# Neural-network predictions for possibly hypothetical materials (not simulated directly)

Calculations on ZrIn$_{6}$Si$_{51}$ (Pmm2) with ML-r²SCAN yield an ε″ (interband, 2 eV) of 8.9.